About these data: all values are estimated by a machine-learned model of the named method and are neither calculated nor measured. Some random noise has been added.

If ML-predicted r2SCAN+rVV10 is used for the Al₃Sc(111)/rhombohedral oxyfluoride-structured YOF(0001) boundary decorated with hydrogen at a coverage of 1/2 ML (remark: this method failed a lab check: a work of adhesion's change between two substrates), the resulting interfacial work of separation (both surfaces relaxed, impurity retained by the one that binds it more strongly) is 0.37 J/m^2.
For reference, the ML-predicted HSE06 hybrid DFT pairing energy for neutral defects (> 0 is attractive) for the P-C pair (PSn–CO) in α-SnO is 1.4 eV.
With ML-predicted r2SCAN meta-GGA, the relaxed interfacial work of separation for a film of Cu(001) on MnP-structured NiSi(011) with fluorine at an areal density of 5.3 nm^-2 at the interface (remark: not checked against measurements) is about 0.4 J/m^2.
Our ML-predicted HSE06 hybrid DFT estimate of the E<sub>bind</sub> (neutral pair from neutral constituents, energy released on pairing) for substitutional Pd paired with substitutional Te in diamond cubic Si (Fd-3m) is 2.10 eV.
[ML-predicted HSE06 hybrid DFT] The neutral-interstitial binding energy for the defect in diamond-cubic germanium made by adding the Pd_i defect to the vacancy-centred Ga2V cluster is 3.29 eV.
In the ML-predicted r2SCAN+rVV10 description of Ni(001) bonded to lithium niobate-structured LiTaO₃(112̄0) with 0.71 ML of aluminum in between (remark: this method failed a lab check: a work of adhesion's change between two substrates), the relaxed adhesion energy (work per area to split the interface, minimized over which surface keeps the impurity) is about 1.85 J/m^2.
The ML-predicted HSE06 hybrid DFT functional places the binding energy (positive if they attract) (between neutral defects) for a substitutional Ti impurity at the Ce site paired with an Au interstitial in ceria (CeO2) at 3.5 eV.
Q: What is the ML-predicted r2SCAN meta-GGA segregation energy (best interface site versus semiconductor bulk, negative values favour pile-up) for interstitial vanadium in the interfacial region of Gd/SiGe(110) (remark: an idealized interface)? A: -3.2 eV.
